Surrogate-model predictions for materials that may not exist (not simulated directly):

ML-r2SCAN gives the Bi2 Ca1 O6(0001) surface (P-31m, trigonal) an E$_{SS}$ − E$_{V}$ (filled surface states) of 0.201 eV.
ML-r2SCAN+U predicts that the Cr1 F5 W1(11-1) surface (C2/c, monoclinic) has an E$_{SS}$ − E$_{V}$ (filled surface states) of 0.269 eV.
ML-r2SCAN+rVV10 gives the As1 F6 K1 Rb2(211) surface (Fm-3m, cubic) an E$_{SS}$ − E$_{V}$ (filled surface states) of 0.265 eV.
ML-r2SCAN gives the Co5 F30 In2 Tl3(10-14) surface (R-3, rhombohedral) an E$_{SS}$ − E$_{V}$ (filled surface states) of 0.59 eV.
ML-r2SCAN predicts that the (101) surface of BaAlCrS4 (Imma) has an E$_{SS}$ − E$_{V}$ (filled surface states) of 0.314 eV.
ML-r2SCAN predicts that the As3 Li1 Sn2(100) surface (Cc, monoclinic) has an E$_{SS}$ − E$_{V}$ (filled surface states) of 0.175 eV.
ML-r2SCAN+U predicts that the (2-1-112) surface of SrCr(SeO4)2 (R-3) has an E$_{SS}$ − E$_{V}$ (filled surface states) of 0.221 eV.
ML-r2SCAN gives the (100) surface of Ca9VSnN9 (P21) an E$_{SS}$ − E$_{V}$ (filled surface states) of 0.200 eV.